crystal, theory, remark, modulus of elasticity [GPa]
melt-quenched amorphous Zr72Ca14Si8P6 (at.%), ML-r2SCAN meta-GGA, a learned potential made the glass; the modulus is about 15% above a fully relaxed glass's, 68
glassy (TiO2)0.468(BaO)0.468(Nb2O5)0.064, ML-r²SCAN+rVV10, a learned potential made the glass, 60
melt-quenched amorphous Ta56Co31Zr4B9 (at.%), ML-r2SCAN meta-GGA, a learned potential made the glass; the modulus is about 15% above a fully relaxed glass's, 156
glassy (Ta2O5)0.342(ZrO2)0.43(BaO)0.228, ML-r²SCAN+rVV10, a learned potential made the glass, 88
amorphous Si45Zr39La16 oxide, ML-r²SCAN+rVV10, a learned potential made the glass, 89
amorphous B36C36Si28 at 2.112 g/cm³, ML-r²SCAN+rVV10, a learned potential made the glass, 169
glassy Si0.92B0.08O1.001N0.64, ML-r²SCAN+rVV10, a learned potential made the glass, 127
amorphous Si50Al31Ca19 oxide, ML-r²SCAN+rVV10, a learned potential made the glass, 79